# Properties predicted by machine learning (not first-principles results)

At the ML-r2SCAN+rVV10 level, Ta(110) on PbF2(111) (fluorite structure) (remark: this method failed a lab check) shows a work of separation of 1.57 J/m².

At the ML-r2SCAN+rVV10 level, Sr-ended orthorhombic perovskite-structured SrZrO3 (101) with a Zr (0001) overlayer (remark: this method failed a lab check) shows a work of separation of 1.55 J/m².

At the ML-r2SCAN+rVV10 level, rutile-structured RuO2 (110) with a La (001) overlayer (remark: this method failed a lab check) shows a work of separation of 4.77 J/m².

At the ML-r2SCAN+rVV10 level, C40-structured NbSi2 (0001) with a CuAu (101) overlayer (remark: this method failed a lab check) shows a work of separation of 2.94 J/m².

According to ML-r2SCAN+rVV10, Ru(0001) on BiOCl(001) (matlockite structure) (remark: this method failed a lab check) has a work of separation of 0.64 J/m².

At the ML-r2SCAN+rVV10 level, Si-ended W5Si3-structured W5Si3 (110) with a RuAl (110) overlayer (remark: this method failed a lab check) shows a work of separation of 3.87 J/m².

At the ML-r2SCAN+rVV10 level, Zr-ended orthorhombic perovskite-structured SrZrO3 (010) with a Mg (0001) overlayer (remark: this method failed a lab check) shows a work of separation of 0.86 J/m².

At the ML-r2SCAN+rVV10 level, rock salt-structured VC (001) with a CoAl (110) overlayer (remark: this method failed a lab check) shows a work of separation of 2.75 J/m².

At the ML-r2SCAN+rVV10 level, ThH2-structured Pt2Si (101) with an Ag (111) overlayer (remark: this method failed a lab check) shows a work of separation of 2.27 J/m².

According to ML-r2SCAN+rVV10, C-ended ζ-Fe2N-structured W2C (110) with a Co (0001) overlayer (remark: this method failed a lab check) has a work of separation of 3.59 J/m².

According to ML-r2SCAN+rVV10, SiO2 (001) (α-cristobalite type) with a RuAl (110) overlayer (remark: this method failed a lab check) has a work of separation of 2.06 J/m².

According to ML-r2SCAN+rVV10, Al-ended 211 MAX-structured Ti2AlC (0001) with a Ni (001) overlayer (remark: this method failed a lab check) has a work of separation of 4.58 J/m².

According to ML-r2SCAN+rVV10, Mg-ended aluminium diboride-structured MgB2 (0001) with a W (110) overlayer (remark: this method failed a lab check) has a work of separation of 3.43 J/m².

At the ML-r2SCAN+rVV10 level, Li(110) on Pd2Si(11−21) (Fe2P structure) (remark: this method failed a lab check) shows a work of separation of 2.33 J/m².

According to ML-r2SCAN+rVV10, Zr-ended orthorhombic perovskite-structured CaZrO3 (010) with a Ba (110) overlayer (remark: this method failed a lab check) has a work of separation of 1.27 J/m².

At the ML-r2SCAN+rVV10 level, GeO2 (0001) (quartz type) with a CuAu (101) overlayer (remark: this method failed a lab check) shows a work of separation of 0.41 J/m².

At the ML-r2SCAN+rVV10 level, ruthenium diboride-structured RuB2 (110) with a Cu (111) overlayer (remark: this method failed a lab check) shows a work of separation of 3.52 J/m².

At the ML-r2SCAN+rVV10 level, Ni(001) on RuO2(101) (rutile structure) (remark: this method failed a lab check) shows a work of separation of 3.06 J/m².

At the ML-r2SCAN+rVV10 level, rutile-structured RuO2 (100) with a Pb (001) overlayer (remark: this method failed a lab check) shows a work of separation of 1.23 J/m².

According to ML-r2SCAN+rVV10, tugarinovite-structured MoO2 (010) with a Nb (110) overlayer (remark: this method failed a lab check) has a work of separation of 3.52 J/m².

According to ML-r2SCAN+rVV10, fluorite-structured CeO2 (110) with a Tl (0001) overlayer (remark: this method failed a lab check) has a work of separation of 0.87 J/m².

At the ML-r2SCAN+rVV10 level, rhenium trioxide-structured ReO3 (110) with a Sb (0001) overlayer (remark: this method failed a lab check) shows a work of separation of 0.37 J/m².

According to ML-r2SCAN+rVV10, fluorite-structured CoSi2 (110) with a RuAl (110) overlayer (remark: this method failed a lab check) has a work of separation of 4.21 J/m².

According to ML-r2SCAN+rVV10, TiSi2 (010) (C49 type) with a Pd (001) overlayer (remark: this method failed a lab check) has a work of separation of 4.52 J/m².

According to ML-r2SCAN+rVV10, Sc(0001) on Hf-ended SrHfO3(101) (orthorhombic perovskite structure) (remark: this method failed a lab check) has a work of separation of 2.00 J/m².

According to ML-r2SCAN+rVV10, AgMg(110) on In2O3(11−20) (corundum structure) (remark: this method failed a lab check) has a work of separation of 1.89 J/m².

According to ML-r2SCAN+rVV10, ThH2-structured Pt2Si (100) with a Mg (0001) overlayer (remark: this method failed a lab check) has a work of separation of 2.79 J/m².

At the ML-r2SCAN+rVV10 level, Ti-ended tetragonal perovskite-structured PbTiO3 (100) with a W (110) overlayer (remark: this method failed a lab check) shows a work of separation of 2.28 J/m².

At the ML-r2SCAN+rVV10 level, rock salt-structured ZrN (110) with an Y (0001) overlayer (remark: this method failed a lab check) shows a work of separation of 3.43 J/m².

According to ML-r2SCAN+rVV10, Au(111) on KCl(001) (rock salt structure) (remark: this method failed a lab check) has a work of separation of 0.39 J/m².

According to ML-r2SCAN+rVV10, B-type pentoxide-structured Nb2O5 (111) with a Zr (0001) overlayer (remark: this method failed a lab check) has a work of separation of 3.51 J/m².

At the ML-r2SCAN+rVV10 level, Hf-ended orthorhombic perovskite-structured SrHfO3 (101) with a Na (110) overlayer (remark: this method failed a lab check) shows a work of separation of 0.80 J/m².